Estimates for ideal, clean interfaces

1. Im-3m Na(100) on P4/mmm TiAl(001): ML-predicted r2SCAN+rVV10 work of separation per unit area 1.1 J/m²
2. CuPd(110) on YOF(0001) (rhombohedral oxyfluoride structure): ML-predicted r2SCAN+rVV10 (remark: this method failed a lab check: a work of adhesion's change between two substrates) interface separation energy 0.5 J/m²
3. I4/mcm TiSb2(101) on Pm-3m MgAg(110): ML-predicted r2SCAN+rVV10 work of separation per unit area 1.6 J/m²
4. PtTe (0001)/W2C (101) stack: ML-predicted r2SCAN+rVV10 work of separation per unit area 2.3 J/m²
5. Ni3Sn4 (100)/SrCO3 (101) stack: ML-predicted r2SCAN+rVV10 (remark: this method failed a lab check: work of separation) work of separation per unit area 0.7 J/m²
6. V2B3 (010)/PtSi (100) stack: ML-predicted r2SCAN+rVV10 work of separation per unit area 4.1 J/m²
7. Mg (0001)–Al2O3 (0001) (corundum structure) interface: ML-predicted r2SCAN+rVV10 (remark: this method failed a lab check: a work of adhesion's change between two substrates) interface separation energy 1 J/m²
8. Hf2S (0001)/Au (111) stack: ML-predicted r2SCAN+rVV10 work of separation per unit area 3.9 J/m²